Machine-learning estimates, not calculations

La2O3 in P-3m1, Ni in interstitial configuration carrying total charge +1, hexagonal / ML-estimated HSE06 / migration enthalpy 0.72 eV
SnO, Pd interstitial carrying total charge +2, tetragonal / estimated HSE06 / migration energy 0.91 eV
AlN, Mo_i carrying total charge +1, wurtzite / estimated HSE06 / migration energy 2.1 eV
ZrO2, mobile interstitial Te, q = +6, monoclinic / ML-predicted HSE06 / kinetic barrier to long-range diffusion 2.73 eV
SiC in F-43m, potassium migration by the vacancy mechanism, 3C, on C's site, paired with a vacancy of C, charge -1 / ML-r2SCAN / migration barrier 4.77 eV
CdTe in F-43m, interstitial Cr atoms [+1], zinc-blende / ML-predicted HSE06 / energy barrier for diffusion (excluding formation) 0.48 eV
GaP in F-43m, Ta in interstitial configuration with charge +3, zinc-blende / ML-predicted r2SCAN / migration energy 1.77 eV
ZrN in Fm-3m, vacancy-assisted Te on Zr sites (with V_Zr), rock-salt / estimated r2SCAN / energy barrier for diffusion (excluding formation) 3.46 eV